Estimated by a model fitted to DFT

| crystal | space group | system | functional | binding energy when E_F lies at the valence band's top [eV] |
|---|---|---|---|---|
| quartz (SiO2) | P3221 | Te_O-K_i complex | ML-HSE06 | -1.32 |